Predictions of a model fitted to DFT for possibly hypothetical materials (not first-principles results)

Al2Ga4SnC3N [P63/mmc] / ML-PBEsol / resistivity at 300 K: 12.1 μΩ cm
Ca1 Ge1 Ni1 [P4/nmm, tetragonal] / ML-r²SCAN / resistivity at 300 K: 34.7 μΩ cm
Hf3 In1 N1 [Cmcm, orthorhombic] / ML-PBEsol + spin-orbit coupling / resistivity at 300 K: 32.1 μΩ cm
Al3 Co2 Nb1 [P4/mmm, tetragonal] / ML-r²SCAN / resistivity at 300 K: 12.1 μΩ cm